Surrogate-model predictions

| Crystal | Space group | System | Theory | Remark | Result |
|---|---|---|---|---|---|
| monoclinic HfO2 | P21/c | Sr-on-Hf substitution in the first coordination shell of the P-on-O substitution | ML-estimated HSE06 | - | binding energy (positive if they attract) (between neutral defects) 4.2 eV |
| wurtzite GaN | - | Br_N-Li_i pair | estimated HSE06 | shallow levels aren't counted | transition level above valence band (+3/+1) 2.42 eV |
| 4H-SiC | P63mc | nearest-neighbor pair of a Na_i interstitial and a chlorine interstitial | ML-predicted HSE06 | - | binding energy for all-neutral constituents 2.37 eV |